Machine-learning estimates, not calculations

| Crystal | Theory | Remark | Result |
|---|---|---|---|
| LaGa2(10-12)/tantalum(110) interface | estimated r2SCAN+rVV10 | - | ideal work of separation (W_sep) 2.9 J m-2 |
| Pm-3m VTc(100) on Fm-3m MgO(100) | estimated r2SCAN+rVV10 | this method failed a lab check: work of separation | ideal work of separation (W_sep) 2.8 J m-2 |
| La2BiO2(101)/Co2MnSn(110) interface | estimated r2SCAN+rVV10 | - | ideal work of separation (W_sep) 1.7 J m-2 |
| antimony(01-15)/tantalum monoboride (010) interface | estimated r2SCAN+rVV10 | - | ideal work of separation (W_sep) 3.2 J m-2 |
| ruthenium aluminide (110) deposited on calcium tungstate (001) (scheelite type) | estimated r2SCAN+rVV10 | this method failed a lab check: a work of adhesion's change between two substrates | separation work 0.9 J m-2 |
| gold(111) deposited on Sr-terminated strontium zirconate (101) (orthorhombic perovskite type) | estimated r2SCAN+rVV10 | this method failed a lab check: a work of adhesion's change between two substrates | separation work 0.9 J m-2 |
| osmium(10-10)/cadmium silicon arsenide (110) interface | estimated r2SCAN+rVV10 | this method failed a lab check: work of separation | ideal work of separation (W_sep) 2.9 J m-2 |
| hexagonal niobium nitride (10-11)/thorium monoselenide (100) interface | estimated r2SCAN+rVV10 | - | ideal work of separation (W_sep) 2 J m-2 |